Machine-learning estimates, not calculations

* GaP [F-43m, cubic], interstitial Ta (Ta_i) diffusion, zinc-blende, charge state +5: ML-predicted r²SCAN migration barrier 2.51 eV
* Si [Fd-3m], Nb migration by the vacancy mechanism, diamond-cubic, on Si's site, paired with a vacancy of Si, charge +2: estimated HSE06 migration barrier 2.24 eV
* CSi [F-43m, cubic], diffusion of C-site Sn via C vacancies, 3C, charge state -1: ML-HSE06 migration barrier 5.82 eV
* BeO [P63mc, hexagonal], interstitial W (W_i) diffusion, wurtzite, charge state +2: estimated r²SCAN migration barrier 2.22 eV
* GeO2 [P3121, trigonal], interstitial C (C_i) diffusion, α-quartz, charge state +4: ML-predicted r²SCAN migration barrier 1.31 eV
* CdTe [F-43m, cubic], interstitial Nb (Nb_i) diffusion, zinc-blende, charge state +1: ML-estimated r²SCAN migration barrier 0.99 eV
* HfO2 [P21/c, monoclinic], diffusion of O-site Te via O vacancies, monoclinic, charge state 0: ML-estimated HSE06 migration barrier 3.49 eV
* FOY [R-3m, rhombohedral], interstitial Pd (Pd_i) diffusion, rhombohedral, charge state 0: ML-estimated r²SCAN migration barrier 1.34 eV
* Ga2O3 [C2/m], vanadium migration by the interstitial mechanism, β-phase, charge +5: estimated HSE06 migration barrier 1.14 eV